Surrogate-model predictions for real and hypothetical materials (not first-principles results).

We ran ML-r2SCAN on RbScTe2O8 in P2/c and found that its static dielectric constant is 11.0. When SrCaSn2O6 in Pmn21 is calculated with ML-r2SCAN, the static dielectric constant is 15.9. When Cu2Ti2CO8 in C2/m is calculated with ML-r2SCAN+U, with HSE06's ε∞, the static dielectric constant is 18.5. When orthorhombic Mn12ICl3F20 in Cmmm is calculated with ML-r2SCAN+U and HSE06, the static dielectric constant is 8.6.